Machine-learning estimates, not calculations

| crystal | space group | system | functional | remark | result |
|---|---|---|---|---|---|
| 4H-SiC | P63mc | complex of Al replacing a C atom and a N atom at an interstitial site | ML-estimated HSE06 | shallow levels aren't counted | transition level above valence band (+3/+2) 0.06 eV |
| HfO2 | Pca21 | N hopping via vacancies, polar orthorhombic, on O's site, paired with a vacancy of O, charge +1 | ML-predicted HSE06 | - | kinetic barrier to long-range diffusion 1.35 eV |